Properties predicted by machine learning for possibly hypothetical materials:

| Crystal | Space group | Method | Bare plasma frequency ωpl [eV] |
|---|---|---|---|
| Ba8Sr2Mg | C2/m | ML-r²SCAN | 1.20 |